Machine-learning estimates, not calculations

Ni(001) on Mo2C(111) (ζ-Fe2N structure); surrogate r²SCAN+rVV10 (remark: this method has passed no lab check, and failed one on pairs that react); work of separation W_sep 3.91 J/m2
Pm-3m NiAl(110) on Fm-3m Ca(100); surrogate r²SCAN+rVV10; work of separation W_sep 1.87 J/m2
P6/mmm ScB2(10-11) on Cmc21 Si2N2O(010); surrogate r²SCAN+rVV10 (remark: this method failed a lab check: work of separation); work of separation W_sep 2.7 J/m2
Ru(0001) deposited on Si-terminated W5Si3(110); surrogate r²SCAN+rVV10 (remark: this method has passed no lab check, and failed one on pairs that react); work of separation W_sep 4.44 J/m2
rhombohedral LaCuO3(01-12) with a tetragonal Mn3Ga(001) overlayer; surrogate r²SCAN+rVV10; work of separation W_sep 5.64 J/m2
hexagonal Hf(0001) with a cubic Pd(111) overlayer; surrogate r²SCAN+rVV10; work of separation W_sep 5.48 J/m2
tetragonal Hf3Si2(100) with an orthorhombic AuSn4(001) overlayer; surrogate r²SCAN+rVV10; work of separation W_sep 2.55 J/m2
Amm2 BaTiO3(100) on Pa-3 MgSe2(100); surrogate r²SCAN+rVV10; work of separation W_sep 0.56 J/m2